ML-r2SCAN+rVV10 predicts that the orthorhombic HfTe5 (010)/tetragonal PrOI (001) interface (remark: this method failed a lab check) has a work of separation of 0.2 J/m².

ML-HSE06 + spin-orbit coupling gives an In0.125Al0.875As0.4375P0.5625/ZnS1−xSex (x = 0.8125) heterostructure, pseudomorphic on GaAs(001) (remark: this method failed a lab check) a hole barrier from the first layer into the second of 0.4 eV.